A fitted model's guesses for materials that may not exist.

formula	space group	system	functional	remark	result
triclinic Sn₂ScLaO₇	P1̄, triclinic	-	ML-DFT (PBEsol)	-	bulk elastic modulus 159 GPa
orthorhombic MgSr₂Se₃	Pnma, orthorhombic	V(Mg) migration, ion charge: 2, path: the easiest	ML-r²SCAN on a learned potential's paths	-	migration energy barrier 1.6 eV
monoclinic HfSe₃(001) on top of tetragonal LaOBr(001)	-	-	ML-r²SCAN+rVV10	this method failed a lab check	ideal work of separation 0.2 J/m2
interface between FeAl and HfO₂	-	-	ML-r2SCAN meta-GGA	a learned potential made the glass; this method failed a lab check	effective work function 3.5 eV
tetragonal PdSrP₂Si (112) surface	I4mm, tetragonal	-	ML-RPBE	-	RPBE adsorption energy of OH -0.9 eV
orthorhombic CoCa₄SbO₈ (111) surface	Cmmm, orthorhombic	-	ML-r2SCAN meta-GGA	-	surface energy per unit area 1.1 J/m2
SiGe (Ge fraction 0.09375)/SiGe (Ge fraction 0.59375) heterojunction (substrate: Si₀.₀₃₁₂₅Ge₀.₉₆₈₇₅(110))	-	-	ML-HSE06 + spin-orbit coupling	this method failed a lab check	band offset CBM(Si₀.₄₀₆₂₅Ge₀.₅₉₃₇₅) − CBM(Si₀.₉₀₆₂₅Ge₀.₀₉₃₇₅) 0.3 eV
monoclinic Mo₁₅ErC₈	Cm, monoclinic	Mo diffusing interstitially, path: the easiest	ML-r²SCAN on a learned potential's paths	-	migration energy barrier 0.8 eV
triclinic TaNbO₅	P1̄, triclinic	-	ML-r2SCAN meta-GGA	-	E_f -3.0 eV/atom
monoclinic BaTlO₃	C2/m, monoclinic	-	ML-r²SCAN, quasi-harmonic to first order	-	average linear CTE at 300 K (r2SCAN) 15 ppm/K
Ta3Nb4Au	Pmmm	-	ML-r2SCAN meta-GGA	-	plasma frequency 5.1 eV
Sr2GeO4	Pna21	Al on Ge's site	ML-r²SCAN with HSE06 band edges	further charges may be stable	E(+/0) - E_VBM 0.9 eV